Estimated by a model fitted to DFT

When a cubic SrMg(110)/orthorhombic PtGe(011) stack is calculated with estimated r²SCAN+rVV10, the work of separation is 2.2 J/m².

When a TiSi2(010) [Cmcm]/trigonal CaO2H2(0001) stack is calculated with estimated r²SCAN+rVV10 (remark: this method failed a lab check: work of separation), the work of separation is 0.6 J/m².

When a cubic LaSe(100)/monoclinic BiSe2(10-1) stack is calculated with estimated r²SCAN+rVV10 (remark: this method failed a lab check: work of separation), the work of separation is 1.7 J/m².

We ran estimated r²SCAN+rVV10 on P63/mmc TaS2(0001) on P63/mmc Ti3Al(10-10) and found that its work of separation is 3 J/m².

We ran estimated r²SCAN+rVV10 on a C49 ZrSi2(001)/orthorhombic ZrSi(010) stack and found that its work of separation is 2.5 J/m².

We ran estimated r²SCAN+rVV10 on a rhombohedral Ni3Se2(10-11)/cubic GaSb(100) stack (remark: this method failed a lab check: work of separation) and found that its work of separation is 1.3 J/m².

We ran estimated r²SCAN+rVV10 on a hexagonal Be(0001)/α-V3S(101) stack and found that its work of separation is 3.2 J/m².

When the Ga(010)/TaB(101) interface is calculated with estimated r²SCAN+rVV10 (remark: this method has passed no lab check, and failed one on pairs that react), the work of separation is 2.9 J/m².

We ran estimated r²SCAN+rVV10 on a cubic TiNiSn(110)/cubic ZnSe(110) stack and found that its work of separation is 2 J/m².

When a L12 ThRh3(111)/cubic LaCd(111) stack is calculated with estimated r²SCAN+rVV10, the work of separation is 3.2 J/m².

We ran estimated r²SCAN+rVV10 on a hexagonal YSi2(10-10)/cubic Rb2TeCl6(110) stack (remark: this method failed a lab check: work of separation) and found that its work of separation is 0.2 J/m².

When I4/mmm TiH2(112) on I4/mmm OsAl2(001) is calculated with estimated r²SCAN+rVV10 (remark: this method failed a lab check: work of separation), the work of separation is 2.3 J/m².

When P63/mmc Co(10-10) on I4/mmm KrF2(101) is calculated with estimated r²SCAN+rVV10 (remark: this method failed a lab check: work of separation), the work of separation is 3.3 J/m².

When a C49 ZrSi2(021)/body-centered cubic V(100) stack is calculated with estimated r²SCAN+rVV10, the work of separation is 4.1 J/m².

We ran estimated r²SCAN+rVV10 on a tetragonal PdS(110)/cubic CeO2(110) stack and found that its work of separation is 0.8 J/m².

When a cubic LaNi2(100)/cubic TaC(100) stack is calculated with estimated r²SCAN+rVV10, the work of separation is 2.5 J/m².

When P6/mmm ScB2(0001) on P6/mmm MgB2(10-11) is calculated with estimated r²SCAN+rVV10, the work of separation is 3.7 J/m².

When the Ru(0001)/HfGeO4(112) interface is calculated with estimated r²SCAN+rVV10 (remark: this method failed a lab check: a work of adhesion's change between two substrates), the work of separation is 2.1 J/m².

We ran estimated r²SCAN+rVV10 on P63/mmc Tm(0001) on P-3m1 BaMg2Sb2(10-11) (remark: this method failed a lab check: work of separation) and found that its work of separation is 1.3 J/m².

We ran estimated r²SCAN+rVV10 on a hexagonal Ta4AlC3(0001)/tetragonal BaO2(001) stack (remark: this method failed a lab check: work of separation) and found that its work of separation is 5.4 J/m².

When Pnma Ca2Sn(100) on P-3m1 Nd2O2Se(0001) is calculated with estimated r²SCAN+rVV10, the work of separation is 0.9 J/m².

We ran estimated r²SCAN+rVV10 on Pnma NiGe(001) on I222 Ag2BaSnS4(010) (remark: this method failed a lab check: work of separation) and found that its work of separation is 0.9 J/m².

When Pnma IrSi(101) on I4/m Ti4O5(100) is calculated with estimated r²SCAN+rVV10, the work of separation is 3 J/m².

We ran estimated r²SCAN+rVV10 on P4/mmm TaRu(110) on I4/mmm Na4OI2(001) (remark: this method failed a lab check: work of separation) and found that its work of separation is 0.5 J/m².